{"compound": "CaMg4Zn3Ge8O24", "space_group": "P-6m2", "system": "at 300 K", "method": "ML-r2SCAN", "phonon thermal diffusivity [mm²/s]": 1.51}
{"compound": "Na7SiSe5", "space_group": "Cmcm", "method": "ML-r2SCAN", "C13 [GPa]": 17}
{"compound": "LuZnGa5", "space_group": "P4/mmm", "method": "ML-r2SCAN", "Im ε_inter at ħω = 5 eV": 4.98}
{"compound": "amorphous Hf48Cu39Ni13 oxide", "method": "ML-r2SCAN+rVV10", "remark": "a learned potential made the glass", "mean cation coordination number": 5.51}
{"compound": "CoAl(110) on LiF(110) (rock salt structure)", "method": "ML-r2SCAN+rVV10", "remark": "this method failed a lab check", "interfacial work of adhesion (bounded above by 2γ of the metal) [J m-2]": 0.57}
{"compound": "Im-3m Mo(100) on P-421m BaSe3(100), fit 3", "method": "ML-r2SCAN+rVV10", "interface dipole potential [eV]": -1.04}
{"compound": "Ti3ZnO7", "space_group": "P2_1/m", "method": "ML-r2SCAN", "r2SCAN band gap without spin-orbit coupling [eV]": 2.89}
{"compound": "H17C19N7", "space_group": "Cmce", "system": "at T = 300 K", "method": "ML-r2SCAN", "100 × κ_C/(κ_P + κ_C)": 22.8}
{"compound": "Ni2AgSe4", "space_group": "C2/m", "method": "ML-r2SCAN", "C66 [GPa]": 19.7}
{"compound": "Na4ZrS4", "space_group": "I-42m", "method": "ML-r2SCAN", "Debye temperature θ_D [K]": 263}
{"compound": "La2OsB6", "space_group": "Pbam", "method": "ML-r2SCAN", "hyperbolic bandwidth [eV]": 0.000}
{"compound": "Mg4Fe4Cu2Pt3Rh3", "space_group": "Cmcm", "method": "ML-r2SCAN", "ε′(633 nm)": -4.5}